These calculated values have been blurred a little, so none is exact

Calculations on a complex of substitutional magnesium on the hafnium sublattice and zirconium at a hafnium site in monoclinic HfO2 with approximate HSE06 (remark: the host may rearrange around Mg_Hf–Zr_Hf(+1); a lower state of Mg_Hf–Zr_Hf(+1) may be missing) yield a transition level below conduction band (+1/0) of 5.1 eV.